Estimates, from a fitted model

Columns: ML-estimated melting point [kelvins]; ML-estimated thermal conductivity κ [W/(cm K)]; ML-estimated volume per atom [Å^3]
SrSn₂ is 1100, 0.0218, 32.0
La5Al3 is 1200, 0.0409, 29.6
Bi2Rh3O2 is 1300, 0.087, 16.20
CsIn2 is 770, 0.0214, 37.7
P212121 SeF4 is 250, 0.0128, 15.61
orthorhombic Pd₇Pt₃ (Pbca) is 1800, 0.61, 14.83
SnBrCl is 510, 0.0070, 28.5
Al₈B₃ is 1100, 1.28, 13.26
IrRhWO₆ is 1800, 0.081, 10.80
Pr₂Si₅ is 1500, 0.158, 19.77
Bi₃TcS₈ is 1100, 0.0129, 23.0
Fe₄Bi₆O₁₅ is 1300, 0.0260, 13.92
Sr₂Ga₂Se₅ is 1300, 0.0084, 26.8
tetragonal CdSb₂ (I4₁22) is 720, 0.0216, 30.8
Eu₂FeI₇ is 820, 0.0067, 38.8
BaCo3Sb3 is 1300, 0.0287, 21.3